Q: What does ML-r2SCAN meta-GGA give for Zn2Au4Sr3 (C2/m, no. 12)?
A: The spectral reflectance R(λ) at 550 nm is 56 %.

Q: What does ML-r2SCAN meta-GGA give for Cu2RhLa8 (C2/m, no. 12)?
A: The spectral reflectance R(λ) at 550 nm is 65 %.

Task: estimate the ML-r2SCAN meta-GGA result for SnZn2Ir4Al (P4/mmm, no. 123).
Answer: spectral reflectance R(λ) at 550 nm 48 %

Task: estimate the ML-r2SCAN meta-GGA result for CrMo4Al4 (Fmmm, no. 69).
Answer: spectral reflectance R(λ) at 550 nm 55 %

Q: What does ML-r2SCAN meta-GGA give for Ga2Cu2VLa (Pnna, no. 52)?
A: The spectral reflectance R(λ) at 550 nm is 52 %.

Task: estimate the ML-r2SCAN+rVV10 result for ZnSb3 (R-3m, no. 166).
Answer: spectral reflectance R(λ) at 550 nm 73 %

Task: estimate the ML-r2SCAN meta-GGA result for IrZr (Pmmn, no. 59).
Answer: spectral reflectance R(λ) at 550 nm 51 %

Task: estimate the ML-r2SCAN meta-GGA result for ScYCu4 (Immm).
Answer: spectral reflectance R(λ) at 550 nm 62 %